{"compound": "Rb3KBr4", "space_group": "Cmmm", "method": "ML-r²SCAN+rVV10 shifted to the HSE06 gap", "direct absorption coefficient at 589 nm [per μm]": 0.0}
{"compound": "cubic lanthanum technetium cadmium hydride (LaTcCdH6)", "space_group": "F-43m", "method": "ML-r²SCAN shifted to the HSE06 gap", "direct absorption coefficient at 589 nm [per μm]": 0.0}
{"compound": "CaPd(AlO3)2", "space_group": "R-3", "method": "ML-r²SCAN shifted to the HSE06 gap", "direct absorption coefficient at 589 nm [per μm]": 0.0}
{"compound": "tetragonal Sr6Bi2W3Se12S6", "space_group": "P-42m", "method": "ML-r²SCAN shifted to the HSE06 gap+SOC", "direct absorption coefficient at 589 nm [per μm]": 12.5}